To the reader: each result here is what a machine-learned model estimates the named functional would give, not a calculation or measurement. Some random noise has been added.

For reference, the surrogate r2SCAN+rVV10 relaxed work of separation for an overlayer of Mg(0001) on Ti-ended Ti2AlN(0001) (211 MAX structure) with B at 2/3 monolayer coverage at the buried interface (remark: this method has passed no lab check, and failed one on pairs that react) is 2.64 J/m².
The surrogate r2SCAN value of the work of separation for Ru(0001) on rock salt-type SrO(001) with an amount of C equivalent to 0.40 ML between them (remark: not checked against measurements) is 1.17 J/m².
The entry for Sn(100) bonded to β-silicon nitride-type Si3N4(0001) with O impurities at 3.3e14 cm⁻² in between (remark: this method failed its lab check) records the surrogate r2SCAN+rVV10 impurity-modified work of separation as 0.8 J/m².
Surrogate r2SCAN puts the relaxed work of separation (cost per unit area of detaching the film, with the impurity on the more favourable face) for the interface between Pt(001) and SiO2(111) (α-cristobalite structure) containing Zr at 1.07 monolayer coverage (remark: not checked against measurements) at about 1.5 J/m².
For a layer of Ru(0001) on a substrate of tugarinovite-type MoO2(-101) with H at 12.3 atoms per nm² sandwiched between them (remark: this method has passed no lab check, and failed one on pairs that react), the relaxed work of separation (impurity left on the energetically preferred surface) expected from surrogate r2SCAN+rVV10 is about 0.62 J/m².
The relaxed work of separation (impurity left on the energetically preferred surface) obtained with surrogate r2SCAN+rVV10 for an interface holding Zr at an areal density of 7.2 nm^-2 between Ni(111) and rhombohedral trifluoride-type AlF3(11-20) (remark: this method failed a lab check: a work of adhesion's change between two substrates) is about 1.0 J/m2.
Result for the V(110)-on-Mn5Si3-type Ti5Si3(10-10) interface carrying an amount of N equivalent to 2/3 ML (remark: this method has passed no lab check, and failed one on pairs that react), surrogate r2SCAN+rVV10 level, interfacial work of separation: 3.74 J/m2.
For Cu(001) on N-ended tungsten carbide-type TaN(0001) with 1.9 H atoms per square nanometre trapped beneath the film (remark: this method has passed no lab check, and failed one on pairs that react), surrogate r2SCAN+rVV10 gives the relaxed interfacial work of separation as 2.8 J/m².
Within the surrogate r2SCAN approximation, the work of separation (relaxed separated slabs minus the joined interface, per unit area, with the impurity on its preferred side) for the interface between Pt(111) and rutile-type RuO2(100) containing 8.7 H atoms per square nanometre (remark: not checked against measurements) takes the value about 0.9 J/m².
The surrogate r2SCAN+rVV10 prediction for the interfacial work of separation of the interface between Pb(111) and Hf-ended aluminium diboride-type HfB2(0001) containing O at 3.9 atoms per nm² (remark: this method has passed no lab check, and failed one on pairs that react) is about 1.28 J/m2.
